Surrogate-model predictions

Formula	Theory	Remark	Interface separation energy [J/m2]
Pm-3m TiIr3(111) on P63/mmc SrIn2P2(0001)	surrogate r2SCAN+rVV10	this method failed a lab check: work of separation	2.73